Formula, Space group, Theory, Static dielectric constant
monoclinic Li3UV2S6, "C2/m, No. 12", ML-HSEsol, 17.4
Y2FeTiO6, P21/c, ML-r2SCAN meta-GGA, 25.4
monoclinic ScIn2N3, "Pc, No. 7", ML-r²SCANh, 11.6
monoclinic SrBe4(CN2)5, "C2, No. 5", ML-r²SCANh, 7.6
orthorhombic Ni2ZnF6, "Pnnm, No. 58", ML-r2SCAN meta-GGA, 5.49
orthorhombic AgSO2(CO3), "Pbcn, No. 60", ML-r2SCAN meta-GGA, 6.40
cubic cadmium niobate, "Fd-3m, No. 227", ML-r2SCAN meta-GGA, 204
monoclinic KSnCl2F, "P21/m, No. 11", ML-r2SCAN meta-GGA, 10.9
rhombohedral CaMn(BO3)2, "R-3, No. 148", ML-r²SCAN+U and HSE06, 9.9
orthorhombic Nd2NiMnO6, "Cmmm, No. 65", "ML-r²SCAN+U, with HSE06's ε∞", 21.7
Ga24Ge5SiO48, C2/m, ML-r2SCAN meta-GGA, 11.0
orthorhombic CaMg2Se3, "Immm, No. 71", ML-r2SCAN meta-GGA, 19.2
monoclinic LiLu4B3O13, "P21, No. 4", ML-PBEsol+U, 9.8
orthorhombic LiV2O5, "Cmc21, No. 36", ML-r²SCAN and HSE06, 10.1
tetragonal Ba2WO5, "P4mm, No. 99", ML-r2SCAN meta-GGA, 16.1
monoclinic Ca3B3Au2CF30, "C2/c, No. 15", ML-r2SCAN meta-GGA, 4.87
Ba12SrLi3Sb3Te9Se, P-1, ML-r²SCAN+rVV10, 13.6
monoclinic Cd2Zn3Te5, "C2, No. 5", ML-r²SCANh, 10.0
orthorhombic BaHP3O9, "P212121, No. 19", ML-r2SCAN meta-GGA, 6.6
orthorhombic RbAuTe, "Pmma, No. 51", ML-r²SCAN and r²SCAN+rVV10, 8.8
triclinic Sc3AlSiAgRhSe10, "P-1, No. 2", ML-r2SCAN meta-GGA, 14.8
hexagonal Cs3CeAs4F19, "P63/mmc, No. 194", ML-r²SCAN0, 7.4
Y2WO6, Pmn21, ML-r2SCAN meta-GGA, 19.3
tetragonal Ba3AlHO4, "I4/mcm, No. 140", ML-r2SCAN meta-GGA, 20.6
monoclinic NaMnSbO5, "C2/c, No. 15", ML-r2SCAN meta-GGA, 14.7
NaCd2AlTe4, C2, ML-r2SCAN meta-GGA, 9.7
monoclinic Ba6In2Al4O15, "Cc, No. 9", ML-r2SCAN meta-GGA, 15.9
rhombohedral Y3Ag3SnS8, "R-3m, No. 166", ML-r²SCAN and HSE06, 17.6
hexagonal Ga4SnC4, "P63mc, No. 186", ML-r²SCANh, 16.3
rhombohedral NaBa3NbO6, "R-3c, No. 167", ML-r2SCAN meta-GGA, 20.9
Gd2O2Te, I4/mmm, ML-r²SCAN+rVV10 and HSE06, 22.9
KBaAlS3, Cc, ML-r2SCAN meta-GGA, 10.0